Estimates for ideal, clean interfaces

| crystal | theory | remark | interfacial work of separation [J/m^2] |
|---|---|---|---|
| iridium(100) grown on YGe(001) | estimated r²SCAN+rVV10 | - | 4.05 |
| LuRh2(111) grown on hafnium nitride (100) | estimated r²SCAN+rVV10 | - | 3.52 |
| Nb3Pt(110) grown on manganese dioxide (100) | estimated r²SCAN+rVV10 | this method failed a lab check: work of separation | 4.26 |
| dimolybdenum nitride (001) grown on CaO2H2(0001) | estimated r²SCAN+rVV10 | this method failed a lab check: work of separation | 0.74 |
| I-42d SiO2(110) on P2/c LuTaO4(010) | estimated r²SCAN+rVV10 | - | 2.2 |
| terbium monotelluride (100) grown on SrPd2(100) | estimated r²SCAN+rVV10 | - | 1.57 |
| Ti2GaN(0001) grown on titanium aluminide (001) | estimated r²SCAN+rVV10 | - | 4.47 |
| TiRu(110) grown on SrPd5(10-10) | estimated r²SCAN+rVV10 | - | 4.33 |
| tantalum digermanide (0001) grown on zirconium diselenide (0001) | estimated r²SCAN+rVV10 | this method failed a lab check: work of separation | 0.76 |
| P63/mmc ZrNi3(10-10) on I41/a CaWO4(101) | estimated r²SCAN+rVV10 | this method failed a lab check: work of separation | 1.18 |
| P63/mmc Pt2B(0001) on Fm-3m Cs2TeBr6(111) | estimated r²SCAN+rVV10 | this method failed a lab check: work of separation | 0.6 |
| niobium phosphide (001) grown on magnesium sulfide (100) | estimated r²SCAN+rVV10 | this method failed a lab check: work of separation | 1.72 |
| iron platinum (001) grown on zinc selenide (100) | estimated r²SCAN+rVV10 | this method failed a lab check: work of separation | 1.86 |
| HoHg(100) grown on tantalum oxynitride (100) | estimated r²SCAN+rVV10 | this method failed a lab check: work of separation | 3.15 |
| monoclinic alumina(100) grown on barium orthostannate (001) | estimated r²SCAN+rVV10 | - | 0.68 |
| thulium oxysulfide (0001) grown on SrMg2Bi2(0001) | estimated r²SCAN+rVV10 | - | 0.95 |
| gold(110) grown on TiGa3(101) | estimated r²SCAN+rVV10 | - | 2.8 |
| Fd-3m TiW(110) [bcc (110)] on I4/mcm V5Si3(110) | estimated r²SCAN+rVV10 | - | 4.93 |
| lead sulfide (100) grown on barium magnesium tungstate (100) | estimated r²SCAN+rVV10 | - | 1.23 |
| dinickel silicide (100) grown on trititanium aluminide (10-10) | estimated r²SCAN+rVV10 | - | 4.5 |
| NbIr(101) grown on titanium(0001) | estimated r²SCAN+rVV10 | - | 4.87 |
| Cmcm TiSi2(001) on Fm-3m HoS(100) | estimated r²SCAN+rVV10 | - | 1.5 |
| ThIr5(10-10) grown on silicon diselenide (010) | estimated r²SCAN+rVV10 | this method failed a lab check: work of separation | 1.83 |
| Ta2AlC(0001) grown on Cu3VS4(110) | estimated r²SCAN+rVV10 | this method failed a lab check: work of separation | 2.43 |